Machine-learning estimates, not calculations

pyrite-type PdAs₂ (100) covered by hexagonal Pt₂Si₃ (10-10) by ML-estimated r²SCAN+rVV10 -> work of separation per unit area 1.6 J/m²
CsCl-type ThTe (111) covered by cubic LuRh₂ (111) by ML-estimated r²SCAN+rVV10 -> work of separation per unit area 4.3 J/m²
cubic CaS (100) covered by α2-Ti₃Al (0001) by ML-estimated r²SCAN+rVV10 (remark: this method failed a lab check: work of separation) -> work of separation per unit area 1.1 J/m²
η′-Cu₆Sn₅ (001) covered by orthorhombic Co₂Si (100) by ML-estimated r²SCAN+rVV10 -> work of separation per unit area 3.4 J/m²
hexagonal Hf₃Al₃C₅ (0001) covered by tetragonal HfH₂ (101) by ML-estimated r²SCAN+rVV10 -> work of separation per unit area 3.2 J/m²
film of Cr (110) on Al-terminated 211 MAX-type Ta₂AlC (0001) by ML-estimated r²SCAN+rVV10 (remark: this method has passed no lab check, and failed one on pairs that react) -> interface separation energy 3.7 J/m²
I4/m Ti5Se4(100) on F-43m BeS(100) by ML-estimated r²SCAN+rVV10 (remark: this method failed a lab check: work of separation) -> work of separation per unit area 0.8 J/m²
rhombohedral B (01-12) covered by tetragonal Nb₅Te₄ (100) by ML-estimated r²SCAN+rVV10 (remark: this method failed a lab check: work of separation) -> work of separation per unit area 2 J/m²